Machine-learning estimates, not calculations

We ran ML-predicted r²SCAN+rVV10 on Tl(0001) on a VC(110) (rock salt type) substrate (remark: this method has passed no lab check, and failed one on pairs that react) and found that its interface separation energy is 1.8 J/m2.

We ran ML-predicted r²SCAN+rVV10 on P-6m2 TaN(10-10) on Pm-3m MgAg(100) and found that its work of separation per unit area is 2.2 J/m2.

We ran ML-predicted r²SCAN+rVV10 on Cr(110) on a C-terminated Ti3AlC(111) (antiperovskite type) substrate (remark: this method has passed no lab check, and failed one on pairs that react) and found that its interface separation energy is 4.7 J/m2.

When the YB6(111) [Pm-3m]/Pt2B(10-10) [P6_3/mmc] interface is calculated with ML-predicted r²SCAN+rVV10, the work of separation per unit area is 2.6 J/m2.

We ran ML-predicted r²SCAN+rVV10 on the BaF2(110) [Fm-3m]/KPrS2(10-14) [R-3m] interface and found that its work of separation per unit area is 0.6 J/m2.

When Pm-3n V3Ge(110) on P42/mnm Bi2MgO6(110) is calculated with ML-predicted r²SCAN+rVV10 (remark: this method failed a lab check: work of separation), the work of separation per unit area is 7.2 J/m2.

When the RuO2(110) [P4_2/mnm]/CoSi(110) [P2_13] interface is calculated with ML-predicted r²SCAN+rVV10, the work of separation per unit area is 2.6 J/m2.

When the Hf3AlN(021) [Cmcm]/NbN(10-10) [P-6m2] interface is calculated with ML-predicted r²SCAN+rVV10, the work of separation per unit area is 4 J/m2.

When the Ti3AlN(111) [Pm-3m]/Ag2SeO4(001) [Fddd] interface is calculated with ML-predicted r²SCAN+rVV10 (remark: this method failed a lab check: work of separation), the work of separation per unit area is 5.3 J/m2.

When the V3Sb(100) [Pm-3n]/Ca3PN(110) [Pm-3m] interface is calculated with ML-predicted r²SCAN+rVV10 (remark: this method failed a lab check: work of separation), the work of separation per unit area is 2.1 J/m2.

When the NdZn(110) [Pm-3m]/ZnGa2S4(100) [I-4] interface is calculated with ML-predicted r²SCAN+rVV10 (remark: this method failed a lab check: work of separation), the work of separation per unit area is 1.5 J/m2.

When Pm-3m LaPd3(100) on Pm-3m SrMg(100) is calculated with ML-predicted r²SCAN+rVV10, the work of separation per unit area is 3.2 J/m2.

When Pm-3m NbRh3(110) on I4/m Nb5Se4(110) is calculated with ML-predicted r²SCAN+rVV10, the work of separation per unit area is 2.5 J/m2.

We ran ML-predicted r²SCAN+rVV10 on the MnGa(001) [P4/mmm]/ScNiSb(100) [F-43m] interface (remark: this method failed a lab check: work of separation) and found that its work of separation per unit area is 2.7 J/m2.

We ran ML-predicted r²SCAN+rVV10 on the CaGa2As2(10-14) [R-3m]/BiOCl(001) [P4/nmm] interface and found that its work of separation per unit area is 0.4 J/m2.

We ran ML-predicted r²SCAN+rVV10 on the LuMg(100) [Pm-3m]/SrF2(111) [Fm-3m] interface (remark: this method failed a lab check: work of separation) and found that its work of separation per unit area is 1 J/m2.

We ran ML-predicted r²SCAN+rVV10 on the BaAg5(0001) [P6/mmm]/HoTl(111) [Pm-3m] interface and found that its work of separation per unit area is 1.8 J/m2.

We ran ML-predicted r²SCAN+rVV10 on Sc(0001) on HfO2(111) (baddeleyite structure) (remark: this method failed a lab check: a work of adhesion's change between two substrates) and found that its interface separation energy is 2.1 J/m2.

We ran ML-predicted r²SCAN+rVV10 on the Mg(10-10) [P6_3/mmc]/W(110) [Im-3m] interface and found that its work of separation per unit area is 2.9 J/m2.

We ran ML-predicted r²SCAN+rVV10 on the CaI2(0001) [P-3m1]/CaZnF4(001) [I4_1/a] interface and found that its work of separation per unit area is 0.2 J/m2.

We ran ML-predicted r²SCAN+rVV10 on the YGa2(11-20) [P6/mmm]/TiAlN2(001) [P4/mmm] [rock salt (100)] interface and found that its work of separation per unit area is 1.8 J/m2.

When the Pd(100) [Fm-3m]/ZrSiO4(100) [I4_1/amd] interface is calculated with ML-predicted r²SCAN+rVV10 (remark: this method failed a lab check: work of separation), the work of separation per unit area is 1 J/m2.

We ran ML-predicted r²SCAN+rVV10 on the YbIn(111) [Pm-3m]/ZrSi(010) [Cmcm] interface and found that its work of separation per unit area is 2 J/m2.

When the Au(100) [Fm-3m]/ZnTe(111)B [F-43m] interface is calculated with ML-predicted r²SCAN+rVV10 (remark: this method failed a lab check: work of separation), the work of separation per unit area is 1.1 J/m2.